Calculated results with some random noise added

monoclinic hafnium oxide (P2₁/c, monoclinic), barium on the hafnium site adjacent to niobium on the hafnium site
functional: approximate HSE06 hybrid DFT
E_b for (Ba_Hf–Nb_Hf)²⁻ from Ba_Hf²⁻ + Nb_Hf⁰ (> 0 is attractive): 0.25 eV